According to ML-r2SCAN+rVV10, PbCaCl4 [C2/m] has a mean electron mass of 0.74 m_e.

According to ML-r2SCAN, La3NiGeS7 [No. 1] has a bulk modulus of 61 GPa.

According to ML-r2SCAN+U, CsCeCrO4 [No. 74] has an energy of formation of -2.72 eV/atom.

According to ML-r2SCAN with HSE06 band edges, a VCoSi contact on BAs(001) (remark: this method failed a lab check) has an electron barrier of 1.28 eV.

At the ML-r2SCAN+rVV10 level, a-Nb0.59Ti0.21Zn0.2O2.1 (remark: a learned potential made the glass) shows a Young's modulus of 84 GPa.

At the ML-r2SCAN level, GaAlS3 (11-1) [No. 14] shows a surface energy of 0.33 J/m2.

At the ML-r2SCAN with hybrid band edges level, a-Ga0.9Hf0.1O0.94N0.4/4H-SiC (remark: a learned potential made the glass; this method failed a lab check) shows an electron barrier of -1.01 eV.

At the ML-r2SCANh level, Ca2Ti3O8 [No. 159] (remark: without LO-TO splitting) shows a top optical phonon of 749 cm-1.

At the ML-r2SCAN level, the (001) surface of Mg3Mn18Sn19 [Cm] shows a surface energy of 0.58 J/m2.

At the ML-r2SCAN+rVV10 level, a film of Ag(001) on LiTaO3(10−10) (remark: this method failed a lab check) shows a work of separation of 0.64 J/m².

According to an ML model of a dielectric-dependent hybrid + SOC, NaTa0.75Nb0.25O3/AgTaO3 on SrSnO3(001) (remark: this method failed a lab check) has a hole barrier from the first layer into the second of -0.51 eV.

At the ML-r2SCAN+rVV10 level, Zr(0001) on LiCl(001) (rock salt structure) (remark: this method failed a lab check) shows a work of separation of 0.55 J/m².

At the ML-r2SCAN level, Zr and Pd on each other's sites in ZrV2Pd8 [C2/m] (charge: 0) shows an energy to exchange two nearby atoms of 0.97 eV.

At the ML-r2SCAN with HSE06 band edges level, a MgGa2 contact on Ge(110) (remark: this method failed a lab check) shows an electron barrier of 0.60 eV.

According to ML-r2SCAN+rVV10, a film of Rh(111) on corundum-structured In2O3(11−20) (remark: this method failed a lab check) has a work of separation of 1.91 J/m².

According to ML-r2SCAN, Ra2AlRuO6 [Fm-3m] has a mean electron mass of 1.54 m_e.